Machine-learning estimates, not calculations

We ran ML-HSE06 on W on Hf's site next to W on Hf's site in HfO2 (space group Pca21) and found that its E$_{bind}$ for Fermi level at the host's own trapped hole's level (positive = bound) is -0.26 eV.
We ran ML-predicted HSE06 on migration of the gold interstitial in fluorite-type CaF$_2$ (singly positive) and found that its migration barrier is 1.23 eV.